Within ML-r2SCAN meta-GGA, the (100) surface of BeMn4Pd2 (Pnnm) is found to have a surface formation energy of 1.66 J/m².

Within ML-r2SCAN meta-GGA, a (105)-oriented K8Tl3MgTaO3F12 surface (I4mm) is found to have a surface formation energy of 0.31 J/m².

Within ML-r²SCAN+rVV10, a (132)-oriented Sr2CaI6 surface (C2/m) is found to have a surface formation energy of 0.22 J/m².

a (106)-oriented TaPt6Ag surface (P4/mmm) was studied in ML-r2SCAN meta-GGA, where its surface formation energy equals 1.83 J/m².